A machine-learned model estimated all of the following values to approximate the stated functional; they are not calculations or measurements. Some random noise has been added.

Q: What is the ML-predicted HSE06 pair binding energy (energy of the isolated neutral defects minus that of the neutral pair) for a defect pair in SiGe with the Pd_Ge substitutional defect next to Co occupying one Si site? A: 0.7 eV.
What does ML-predicted HSE06 give for the association energy (energy released on pairing, with all species neutral) of one Ni atom in place of a host W atom adjacent to La occupying one W site in monolayer WSe2? 1.1 eV.
If you need the defect-defect binding energy for the nearest-neighbour pair of Mn occupying one Sn site and one Sb atom in place of a host O atom in rutile SnO2 (remark: all defects neutral), ML-predicted HSE06 gives 2.34 eV.
Method: ML-predicted r2SCAN; property: segregation energy per atom (most stable interface position minus a position inside the semiconductor); structure: the CaAl2 (relaxed from COD 1010450)/Si(001) heterointerface hosting substitutional Sb (remark: an idealized interface); value: -1.0 eV.
Modelling a substitutional Ge atom in the interfacial region of Mo3Si (A15)/Si(111) (remark: an idealized interface) with ML-predicted r2SCAN, one finds that the bulk-to-interface segregation energy is 0.0 eV.
The ML-predicted HSE06 data give the interstitial-to-cluster binding energy for Pt at an interstitial site bound to a dopant-vacancy complex of composition Ga3V in Si (Fd-3m) (remark: all defects neutral) as 3.6 eV.
Within the ML-predicted HSE06 approximation, the binding energy (separated minus paired, all defects neutral) for a single Cl interstitial in the first coordination shell of the Bi_Sr substitutional defect in SrTiO3 (I4/mcm) takes the value 3.4 eV.
ML-predicted HSE06 | hafnon, HfSiO4 with Al at an interstitial site sitting right next to Ni at an interstitial site | complex binding energy (sum of the two neutral formation energies minus that of the neutral pair) | 0.1 eV
What does ML-predicted HSE06 give for the full dissociation energy (cost of separating the cluster into a vacancy and individual dopants, all neutral) of a single InSn3V defect in Si? 4.4 eV.
ML-predicted HSE06 puts the pair stabilization energy (energy saved by combining two neutral defects into a neutral complex) for the nearest-neighbour pair of an extra N atom between lattice sites and the Te_O substitutional defect in HfO2 (Pca21) at 1.3 eV.
For a complex of the Zn_i defect and the O_i defect at nearest-neighbour separation in Ge (Fd-3m) (remark: all defects neutral), we find the ML-predicted HSE06 pair binding energy to be 1.22 eV.
Estimated relaxed work of adhesion for Sb(0001)/C-ended ζ-Fe2N-type W2C(110) with 1.3e15 atoms/cm² of B between film and substrate (remark: not checked against measurements) (ML-predicted r2SCAN): about 0.60 J/m2.
ML-predicted HSE06 puts the pairwise binding energy for O at an interstitial site and Co on the B sublattice side by side in cubic BN (remark: all defects neutral) at about 2.2 eV.
System: CoSi on Ge(111) with the P_Ge substitutional defect at the interface (remark: an idealized interface); functional: ML-predicted r2SCAN; interface segregation energy (lowest-energy interface site minus semiconductor bulk site): -1.59 eV.
The work of separation (relaxed, with the impurity staying on whichever surface gives the lower energy) that ML-predicted r2SCAN+rVV10 assigns to the Bi(0001)/TiSi(210) (FeB structure) interface with Cr impurities at 7.6e14 cm⁻² (remark: this method has passed no lab check, and failed one on pairs that react) is 2.3 J/m2.
Using ML-predicted r2SCAN, we find that the film-substrate work of separation (including relaxation, with the impurity remaining on the surface where it is more stable) for Ag(111)/C40-type VSi2(11-21) with Cl at 0.43 monolayer coverage between film and substrate (remark: not checked against measurements) is about 0.3 J/m².
The ML-predicted r2SCAN value of the best-site segregation energy (interface minus semiconductor interior) for a single Te atom replacing Ge at the interface of Ge(001) with an overlayer of Cd (hcp) (remark: an idealized interface) is about -2.43 eV.
Turning to a vacant O site and substitutional P on the O site on neighbouring sites in LaAlO3 (remark: all defects neutral), the ML-predicted HSE06 defect-defect binding energy amounts to 4.0 eV.
